compound & method & remark & Schottky barrier to the valence band [eV] \\
\hline
cubic HoHg(111) deposited on hexagonal CdS(10$\bar{1}$0) & ML-r2SCAN+rVV10 with HSE06 band edges & this method failed a lab check; 4f levels left out & 2.19 \\
I4/mcm Fe2B(101) on P4/nmm SnO(001), fit 2 & ML-r2SCAN+rVV10 with HSE06 band edges & this method failed a lab check & 0.36 \\
hexagonal Sc$_{5}$Si$_{3}$(10$\bar{1}$0) deposited on cubic CdO(100) & ML-r2SCAN+rVV10 with HSE06 band edges & this method failed a lab check & 2.08 \\
P63/m Nb3Se4(10-10) on Fm-3m Ar(110) & ML-r2SCAN+rVV10 with HSE06 band edges & this method failed a lab check & 7.46 \\
P63/mmc AuSn(10-11) on I-42m Cu2HgSiTe4(001) & ML-r2SCAN+rVV10 with HSE06 band edges & this method failed a lab check & 0.53 \\
orthorhombic Pd$_{7}$Se$_{4}$(010) deposited on cubic RuSi(100) & ML-r2SCAN+rVV10 with HSE06 band edges & this method failed a lab check & 0.27 \\
P63/mcm Y5Si3(10-10) on I-42d CuAlTe2(001) & ML-r2SCAN+rVV10 with HSE06 band edges & this method failed a lab check & 0.76 \\
Pm-3m Cu3Au(111) on I4/m Ga2Te5(101) & ML-r2SCAN+rVV10 with HSE06 band edges & this method failed a lab check & 0.78 \\
cubic Rh(100) deposited on cubic Pr$_{2}$O$_{3}$(110) & ML-r2SCAN+rVV10 with HSE06 band edges & this method failed a lab check; 4f levels left out & 2.98 \\
tetragonal V$_{8}$N(100) deposited on tetragonal ZrO$_{2}$(101) & ML-r2SCAN+rVV10 with HSE06 band edges & this method failed a lab check & 4.41 \\
cubic Mo(110) deposited on NaLaS$_{2}$(10$\bar{1}$4) (R$\bar{3}$m), coincidence cell 2 & ML-r2SCAN+rVV10 with HSE06 band edges & this method failed a lab check & 2.95 \\
cubic Co(100) deposited on monoclinic TaON(11$\bar{1}$) & ML-r2SCAN+rVV10 with HSE06 band edges & this method failed a lab check & 2.46 \\